Estimated by a model fitted to DFT

alpha-Al₂O₃, Ca–Fe complex (Ca_{Al}–Fe_{Al})
functional: ML-predicted DFT-HSE06
binding energy of the complex for Ca_{Al}⁺¹ + Fe_{Al}⁺¹ -> (Ca_{Al}-Fe_{Al})⁺² (positive if bound): 0.47 eV

4H-SiC, Si–Co complex (Si_{C}–Coᵢ)
functional: ML-predicted DFT-HSE06
remark: shallow levels aren't counted
(0/-1) charge transition level below the CBM: 0.06 eV

monoclinic HfO₂, N–Na complex (N_{O}–Naᵢ)
functional: surrogate DFT-HSE06
binding energy of the complex for E_F = E_v + E_g/2 (positive if bound): 0.37 eV